Surrogate-model predictions for materials that may not exist:

melilite-type ZnSr<sub>2</sub>Si<sub>2</sub>O<sub>7</sub> | ML-DFT-r2SCAN | maximum longitudinal piezoelectric coefficient d<sub>33</sub>* 1 pC/N